Fr2TlNaTe2 in P-3m1 by ML-r²SCAN+rVV10 => predicted direct gap E_g,dir with spin-orbit coupling included 1.63 eV
TiV2Sb in Ama2 by ML-r2SCAN (remark: probably metallic, and in good metals electrons carry most of the heat) => glass limit of κ_lat 0.95 W/m·K
Sc4Au2AgGa in R-3m by ML-r2SCAN => bare intraband plasma frequency ħω_p 4.39 eV
ScCl3(0001) [R-3]/MoO3(100) [Pnma] interface by ML-r²SCAN+rVV10 with HSE06 band edges => conduction band offset ΔE_c (positive if lower in the substrate) 2.74 eV
BiKSi3O8 in P3 by ML-r²SCAN+U => Young modulus 83 GPa
AlPt7Y2 in P-4m2 by ML-r2SCAN => stiffness matrix element C13 147 GPa
PtMgO3 in R-3 by ML-r²SCAN shifted to the HSE06 gap => direct contribution to the absorption coefficient at 589 nm 0.0 per μm
Sn2Hf5 in Cmcm by ML-r2SCAN => energy width ΔE of the hyperbolic window 0.000 eV
Rh4Ga3In3Zn3S18 in Amm2, (010) surface by ML-r²SCAN+rVV10 => mean tensile surface stress (τ_11 + τ_22)/2 0.27 N/m
SnGa2Te in I-42d by ML-r²SCAN+rVV10 => F_vib including zero-point energy at 50 K 23.8 meV/atom
Ga3NiY2 in P63/mmc, (21-30) surface by ML-r2SCAN => mean tensile surface stress (τ_11 + τ_22)/2 1.71 N/m
Au2CuZr in Pmmn by ML-r2SCAN => bare intraband plasma frequency ħω_p 4.69 eV